The numbers that follow are not calculations or measurements: all are machine-learned estimates of what the specified method would give. Some random noise has been added.

The predicted relaxed separation work (lower of the values for leaving the impurity on the film or on the substrate) for an interface holding S at a coverage of 0.82 ML between Ti(0001) and Ti-ended Ti5Si3(10-11) (Mn5Si3 structure) (remark: this method has passed no lab check, and failed one on pairs that react), using surrogate r2SCAN+rVV10, is about 2.3 J/m2.
At the surrogate r2SCAN level, the relaxed work of separation for a film of Ta(110) on Ti-ended Mn5Si3-type Ti5Si3(0001) with Cr at 0.33 monolayer coverage at the interface (remark: not checked against measurements) is 3.6 J/m².
We report the surrogate r2SCAN relaxed work of separation (impurity left on the energetically preferred surface) for delafossite-type PtCoO2(11-20) coated with Pd(111), with F at a dose of 1.4e15 cm^-2 at the boundary (remark: not checked against measurements) as about 2.4 J/m².
For a system consisting of the Sb(0001)-on-B-ended aluminium diboride-type ZrB2(0001) interface carrying a sheet density of 6.7e14 Mn atoms per cm² (remark: not checked against measurements), the surrogate r2SCAN relaxed separation work (lower of the values for leaving the impurity on the film or on the substrate) is about 1.5 J/m².
Evaluating the relaxed separation work for an interface holding 1/2 ML of B between CuAu(101) and MoB(112) (α-MoB structure) (remark: this method has passed no lab check, and failed one on pairs that react) with surrogate r2SCAN+rVV10 gives about 3.03 J/m2.
The entry for Ta(110) on YTaO4(010) (M′-fergusonite structure) with 4.7 atoms of P per square nanometre where the two meet (remark: not checked against measurements) records the surrogate r2SCAN relaxed separation work (lower of the values for leaving the impurity on the film or on the substrate) as 0.4 J/m2.
Turning to Re(0001) on wurtzite-type ZnO(10-10) with a sheet density of 1.4e15 O atoms per cm² between them (remark: not checked against measurements), the surrogate r2SCAN relaxed separation work amounts to 0.32 J/m2.
Next is the Cu(111)/La2SiO5(100) (X1 oxyorthosilicate structure) junction incorporating 3/4 ML of H (remark: this method failed a lab check: a work of adhesion's change between two substrates), where surrogate r2SCAN+rVV10 puts the relaxed separation work (lower of the values for leaving the impurity on the film or on the substrate) at about 0.7 J/m2.
According to surrogate r2SCAN, the relaxed separation work (lower of the values for leaving the impurity on the film or on the substrate) for Al(001) bonded to β-gallia-type Ga2O3(010) with P at 2/3 monolayer coverage in between (remark: not checked against measurements) equals 1.29 J/m².
